## ordered Ba1.5Ca1.5P2O8 [P-6m2]
ML-r2SCAN+rVV10 results
hole eff. mass: 4 m₀

## potassium lithium cerium sulfide K2Li2CeS4 [C2/m]
ML-r2SCAN+rVV10 results
hole eff. mass: 2.2 m₀

## F2 H1 Na1 [I4/mcm]
ML-DFT-r2SCAN results
hole eff. mass: 5 m₀

## BiAg3Sc2Se6 [C2/m]
ML-DFT-r2SCAN results
hole eff. mass: 0.3 m₀

## Al1 As1 Se5 Sn2 [Cmc2_1]
ML-r2SCAN+rVV10 results
hole eff. mass: 0.7 m₀

## Al3Po2TeI3 [Pc]
ML-r2SCAN+rVV10 results
hole eff. mass: 1.4 m₀

## CuTaO2N [C2221]
ML-DFT-r2SCAN results
hole eff. mass: 2.8 m₀

## Li2SbOF5 [C2]
ML-DFT-r2SCAN results
hole eff. mass: 13 m₀

## Tl2BaTe2 [P-3m1]
ML-HSE06 with spin-orbit coupling where it matters, averaged at 300 K, over all directions results
average hole effective mass (HSE06): 0.3 m₀

## ordered Cs0.5K0.5SBi [P-1]
ML-r2SCAN+rVV10 results
hole eff. mass: 1.4 m₀

## As6 B3 Cs4 K2 Li3 [P3m1]
ML-r2SCAN+rVV10 results
hole eff. mass: 1.3 m₀

## beryllium cadmium selenide BeCdSe2 [Pc]
ML-r2SCAN+rVV10 results
hole eff. mass: 0.8 m₀

## As2 O7 Sr1 Tl2 [C2]
ML-HSE06 with spin-orbit coupling where it matters, averaged at 300 K results
average hole effective mass (HSE06): 2.3 m₀

## SrCa2Zn6Pb3F24 [I-4]
ML-DFT-r2SCAN results
hole eff. mass: 5 m₀

## Rb2Sc2NpS6 [C2/m]
ML-r2SCAN+rVV10 results
hole eff. mass: 12 m₀

## Br12 H8 O2 Sn10 Zn2 [C2/c]
ML-r2SCAN+rVV10 results
hole eff. mass: 1.9 m₀